Surrogate-model predictions

Formula	Theory	Remark	Ideal work of separation [J/m2]
P4/mmm FePt(100) on P4/mmm TiAl(110)	ML-estimated r2SCAN+rVV10	-	4.71
orthorhombic HfSi<sub>2</sub>(010)/cubic FeNi<sub>3</sub>(111) interface	ML-estimated r2SCAN+rVV10	-	4.65
orthorhombic ScAlN<sub>2</sub>(100) [wurtzite (11-20)]/trigonal Ho<sub>2</sub>O<sub>2</sub>Se(01-11) interface	ML-estimated r2SCAN+rVV10	-	1.76
hexagonal AuSn(10-11)/bct In(001) interface	ML-estimated r2SCAN+rVV10	-	1.39
pyrite-type PdAs<sub>2</sub>(100)/orthorhombic ZrSi(010) interface	ML-estimated r2SCAN+rVV10	-	1.8
cubic Ta<sub>3</sub>Al<sub>2</sub>C(110)/trirutile-type Bi<sub>2</sub>MgO<sub>6</sub>(110) interface	ML-estimated r2SCAN+rVV10	this method failed a lab check: work of separation	7.79
cubic NiAl(110)/cubic BaSnO<sub>3</sub>(110) interface	ML-estimated r2SCAN+rVV10	this method failed a lab check: work of separation	1.95
P6/mmm YCu5(10-10) on C2/c BiVO4(010)	ML-estimated r2SCAN+rVV10	this method failed a lab check: work of separation	2.1
face-centered cubic Rh(100)/tetragonal SnF<sub>4</sub>(001) interface	ML-estimated r2SCAN+rVV10	this method failed a lab check: work of separation	0.48
rhombohedral CuGaO<sub>2</sub>(01-12)/orthorhombic AgCuS(010) interface	ML-estimated r2SCAN+rVV10	-	0.43
4H SiC(0001)A/cubic Cs<sub>2</sub>GeF<sub>6</sub>(111) interface	ML-estimated r2SCAN+rVV10	-	0.66
hexagonal NiSb(10-10)/orthorhombic MgSiN<sub>2</sub>(100) interface	ML-estimated r2SCAN+rVV10	this method failed a lab check: work of separation	0.99
body-centered cubic Mo(110)/zircon-type ZrSiO<sub>4</sub>(100) interface	ML-estimated r2SCAN+rVV10	this method failed a lab check: work of separation	1.37
tetragonal Cu2ZnGeS4 (001)/cubic PtP2 (100) interface	ML-estimated r2SCAN+rVV10	-	0.95
body-centered cubic K(110)/monoclinic ZrS<sub>3</sub>(001) interface	ML-estimated r2SCAN+rVV10	this method failed a lab check: work of separation	1.11
orthorhombic TiGe<sub>2</sub>(010)/rhombohedral MoS<sub>2</sub>(0001) interface	ML-estimated r2SCAN+rVV10	this method failed a lab check: work of separation	0.39
RuAl(110) on a PbF<sub>2</sub>(111) (fluorite type) substrate	ML-estimated r2SCAN+rVV10	this method failed a lab check: a work of adhesion's change between two substrates	0.98
P63/mmc K3As(0001) on P41212 TeO2(101)	ML-estimated r2SCAN+rVV10	-	0.78
tetragonal Mo<sub>2</sub>N(101)/trigonal SrMg<sub>2</sub>Sb<sub>2</sub>(0001) interface	ML-estimated r2SCAN+rVV10	this method failed a lab check: work of separation	2.14
marcasite-type NiSb<sub>2</sub>(010)/hexagonal MoSe<sub>2</sub>(0001) interface	ML-estimated r2SCAN+rVV10	this method failed a lab check: work of separation	0.32
cubic Yb(100)/hexagonal LiO(10-10) interface	ML-estimated r2SCAN+rVV10	this method failed a lab check: work of separation	4.49
monoclinic Al<sub>2</sub>O<sub>3</sub>(100)/cubic Cu<sub>3</sub>TaSe<sub>4</sub>(100) interface	ML-estimated r2SCAN+rVV10	-	0.53
Ag(001) on a SrMoO<sub>4</sub>(001) (scheelite type) substrate	ML-estimated r2SCAN+rVV10	this method failed a lab check: a work of adhesion's change between two substrates	0.55
cubic MgAg(100)/tetragonal ZnF<sub>2</sub>(110) interface	ML-estimated r2SCAN+rVV10	this method failed a lab check: work of separation	1.33